Estimates, from a fitted model

# ML-estimated compressional wave velocity [km/s]; ML-estimated enthalpy of formation ΔH_f [eV atom⁻¹]
VCo: 6.1, -0.18
Zn3Al2Pb3O12: 5.5, -1.83
Ni4Sb10.4Sn1.6: 4.21, -0.19
Sr2.88P4In2Se0.12: 4.49, -0.98
Nb0.97Zr0.03FeSb: 5.7, -0.34
TiMnNi2Sb2: 4.88, -0.47
Cs3H2Br5: 2.21, -1.48
Ga2BaH14N2: 3.60, -0.23
NiGeO3: 7.3, -1.72
Na3SeBr: 3.78, -1.45
ScInMg: 5.1, -0.43
SrH4SeO6: 4.24, -1.47
Ga0.01Al0.99 (P63/mmc, no. 194): 6.4, -0.05
YbGe2 (ytterbium digermanide): 3.85, -0.61
Bi2SrTe2Br2Cl2: 2.66, -1.13
Mn4YB: 5.9, -0.25
Ba0.88La0.12SnO3: 6.2, -2.63
Pr4Sn21Pd10 (C2/m): 3.91, -0.62
SiPt3: 4.24, -0.59
Zn2.99Y0.01Sb1.85Bi0.15 (P-3m1, no. 164): 3.46, -0.12
NdSbPt (F-43m, no. 216): 4.02, -1.27
Ba0.42Ni4Sb4.08Sn7.92: 4.15, -0.27
GdKP2S7: 3.65, -1.07
BaMgSi2O6: 6.0, -3.32